Estimates for ideal, clean interfaces

γ′-Cu₃Al(001) grown on tetragonal Ba₂ZrO₄(001) by ML-predicted r²SCAN+rVV10 (remark: this method failed a lab check: work of separation) => work of separation 1.45 J/m²
tetragonal NbTe₄(100) grown on orthorhombic InOF(011) by ML-predicted r²SCAN+rVV10 (remark: this method failed a lab check: work of separation) => work of separation 0.44 J/m²